FrCr5Te8 (C2/m) | ML-r2SCAN+rVV10 | G-modulus 24.0 GPa
Ba deposited on InAlAs2(110) | ML-r²SCAN | interfacial energy per unit area (γ_int) -2.02 J/m2
WMoB (Cmcm) | ML-r²SCAN | K_0 329 GPa
C24H8O6 (P21/c) | ML-r²SCAN | E_form -0.12 eV/atom
amorphous Fe61B23Al16 | ML-r²SCAN (remark: a learned potential made the glass) | E_form -0.05 eV/atom
CoNiPd6 (Fm-3m), (111) surface | ML-RPBE | adsorption energy of atomic hydrogen at the GGA-RPBE level -0.38 eV
Lu2Cr7Ge (P-3m1) | ML-r²SCAN | K_0 77 GPa
Fr2VC2 (P42/nmc), (001) surface | ML-r²SCAN | workfunction 2.02 eV